Wherever a method is named below, the value is a machine-learned estimate of what it would give, not a calculation or measurement. Some random noise has been added.

Note on the Hf interstitial at the plane of contact between Fe3Si (D03) and SiGe(110) (remark: an idealized interface): segregation energy per atom (most stable interface position minus a position inside the semiconductor) with ML-r2SCAN is about -2.8 eV.
In the ML-r2SCAN description of Er5Si3 on Ge(100) with Ga on a host lattice site at the interface (remark: an idealized interface), the dopant segregation energy (positive if the dopant prefers the semiconductor interior to every interface site) is -1.2 eV.
When the ScRh3/Si(110) interface with B at an interstitial site (remark: an idealized interface) is treated with ML-r2SCAN, the solute segregation energy (energy with the dopant at its preferred interface site less that with it in the semiconductor) is about -2.9 eV.
In ML-r2SCAN, the interface segregation energy (referenced to the dopant inside the semiconductor, negative if the best interface site attracts it) associated with the Se-on-Ge substitution placed at the RhSi-on-Ge(100) interface (remark: an idealized interface) is -1.8 eV.
